ML estimates (not calculations):

According to ML-r2SCAN with HSE06 band edges, the LaRh3/Ge(111) interface (remark: this method failed a lab check) has an Ec − EF at the interface of 0.60 eV.